According to ML-r²SCAN+U, MgV₈(PO₄)₁₂ (#1) (remark: without LO-TO splitting) has a top optical phonon of 1250 cm-1. According to ML-r2SCAN, YHfN₂ (#23) has a shear modulus of 159 GPa. According to ML-r2SCAN, the Rh₂InSb(010) surface (#31) has a work function of 4.5 eV. According to ML-r2SCAN, KGaSe₂ (#140) has a predicted band gap of 2.4 eV.